Machine-learning estimates, not calculations

Cs2O(0001) (R-3m) with a NaO(0001) (P-62m) overlayer by ML-estimated r²SCAN+rVV10 => work of interfacial separation 0.18 J/m²
NbRu(101) (P4/mmm) with a NdSb(100) (Fm-3m) overlayer by ML-estimated r²SCAN+rVV10 => work of interfacial separation 2.42 J/m²
Cmcm VB(010) on Pm-3m YbPd(111) by ML-estimated r²SCAN+rVV10 => work of interfacial separation 3.42 J/m²
OsSb2(101) (Pnnm) with a ZrTe2(0001) (P-3m1) overlayer by ML-estimated r²SCAN+rVV10 (remark: this method failed a lab check: work of separation) => work of interfacial separation 0.8 J/m²
P63/mmc Hf(10-11) on I4/mcm Ta2Ni(110) by ML-estimated r²SCAN+rVV10 => work of interfacial separation 4.41 J/m²
Sn(101) (I4_1/amd) with a MoSi2(101) (I4/mmm) overlayer by ML-estimated r²SCAN+rVV10 => work of interfacial separation 1.8 J/m²
LuN(100) (Fm-3m) with a TaAs2(20-1) (C2/m) overlayer by ML-estimated r²SCAN+rVV10 (remark: this method failed a lab check: work of separation) => work of interfacial separation 1.3 J/m²
Si(100) (Fd-3m) with a Ca2Si(001) (Pnma) overlayer by ML-estimated r²SCAN+rVV10 => work of interfacial separation 1.97 J/m²